Within ML-r²SCAN, Pt2Ag2Au3 in C2/m is found to have an estimated electronic band gap Eg with SOC included of 0.00 eV.
Cs16Ag7Bi8GaCl48 in Fm-3m was studied in ML-HSEsol, where its estimated electronic band gap Eg with SOC included equals 1.74 eV.
Bi11Ca12MnO48 in C2 was studied in ML-r²SCANh, where its estimated electronic band gap Eg with SOC included equals 1.98 eV.
Within ML-r²SCAN, CaSc2Sn2 in Cmcm is found to have an estimated electronic band gap Eg with SOC included of 0.00 eV.